Task: estimate the ML-r2SCAN result for a neutral S vacancy in Na2BiSbS4 in P21/m (S-rich).
Answer: formation energy without structural relaxation 2.3 eV

Task: estimate the ML-r2SCAN+rVV10 result for a neutral S vacancy (VS) in Ba5Ga4Te4S7 in Imm2, #44 (S-rich limit).
Answer: formation energy without structural relaxation 3.5 eV

Task: estimate the ML-r2SCAN+rVV10 result for a neutral Te vacancy (VTe) in SrMgZn6Te4S4 in Cm, #8 (Te-rich limit).
Answer: formation energy without structural relaxation 4.1 eV

Q: What does ML-r2SCAN give for a neutral O vacancy in Sr3Ti2O7 in Ccce (O-rich)?
A: The formation energy without structural relaxation is 6 eV.

Q: What does ML-r2SCAN give for a neutral Co vacancy in W2Co5SiB2 in P4/mbm (Co-rich)?
A: The formation energy without structural relaxation is 1.6 eV.

Q: What does ML-r2SCAN give for a neutral Ca vacancy (VCa) in Ca3AlP3 in Pnma, #62 (Ca-rich limit)?
A: The formation energy without structural relaxation is 4.8 eV.

Task: estimate the ML-r2SCAN+rVV10 result for a neutral Mg vacancy in Mg6Se5S in P31m (Mg-rich).
Answer: formation energy without structural relaxation 6 eV

Q: What does ML-r2SCAN give for a neutral Zn vacancy (VZn) in Zn4B6O13 in I-43m, #217 (Zn-rich limit)?
A: The formation energy without structural relaxation is 7 eV.

Task: estimate the ML-r2SCAN result for a neutral Ir vacancy (VIr) in CaIr in P-62m, #189 (Ir-rich limit).
Answer: formation energy without structural relaxation 2.1 eV

Q: What does ML-r2SCAN give for a neutral B vacancy (VB) in BaSr2(BO3)2 in C2/m, #12 (B-rich limit)?
A: The formation energy without structural relaxation is 11 eV.

Task: estimate the ML-r2SCAN result for a neutral Zn vacancy (VZn) in Ca2SnZn4Si3 in P-4m2, #115 (Zn-rich limit).
Answer: formation energy without structural relaxation 0.8 eV

Task: estimate the ML-r2SCAN+rVV10 result for a neutral S vacancy (VS) in Mo2Se3S in P-6m2, #187 (S-rich limit).
Answer: formation energy without structural relaxation 3.6 eV

Q: What does ML-r2SCAN give for a neutral F vacancy (VF) in Ca2MgZnF8 in P21/c, #14 (F-rich limit)?
A: The formation energy without structural relaxation is 7 eV.

Q: What does ML-r2SCAN give for a neutral Fr vacancy (VFr) in FrCrF7 in Pnma, #62 (Fr-rich limit)?
A: The formation energy without structural relaxation is 8 eV.

Task: estimate the ML-r2SCAN result for a neutral Cu vacancy (VCu) in Cu3CrO6 in Pa-3, #205 (Cu-rich limit).
Answer: formation energy without structural relaxation 3.6 eV

Task: estimate the ML-r2SCAN result for a neutral Sr vacancy (VSr) in Sr2Pd2In in C2/c, #15 (Sr-rich limit).
Answer: formation energy without structural relaxation 2.7 eV

Task: estimate the ML-r2SCAN result for a neutral Ta vacancy (VTa) in TaNiBN in P4/nmm, #129 (Ta-rich limit).
Answer: formation energy without structural relaxation 3.4 eV

Task: estimate the ML-r2SCAN result for a neutral Pm vacancy (VPm) in LiPmSrZn in P4mm, #99 (Pm-rich limit).
Answer: formation energy without structural relaxation 2.1 eV

Task: estimate the ML-r2SCAN result for a neutral W vacancy in W6Si5 in Ibam (W-rich).
Answer: formation energy without structural relaxation 1.2 eV

Q: What does ML-r2SCAN give for a neutral Mn vacancy (VMn) in Mn2RuSi in F-43m, #216 (Mn-rich limit)?
A: The formation energy without structural relaxation is 1.2 eV.

Q: What does ML-r2SCAN give for a neutral Sr vacancy (VSr) in strontium scandate in I-4, #82 (Sr-rich limit)?
A: The formation energy without structural relaxation is 11 eV.

Q: What does ML-r2SCAN give for a neutral Lu vacancy (VLu) in Lu2WSe6 in P42/mnm, #136 (Lu-rich limit)?
A: The formation energy without structural relaxation is 8 eV.

Task: estimate the ML-r2SCAN result for a neutral Au vacancy (VAu) in Y5Au2In in I4/mcm, #140 (Au-rich limit).
Answer: formation energy without structural relaxation 2.9 eV

Task: estimate the ML-r2SCAN result for a neutral Zr vacancy (VZr) in Be2ZrTiO6 in R-3, #148 (Zr-rich limit).
Answer: formation energy without structural relaxation 19 eV